formula & symmetry & method & unscreened plasma energy of free electrons [eV] \\
\hline
ordered Ga1.5In0.5Zn & Cm & ML-r2SCAN & 7.52 \\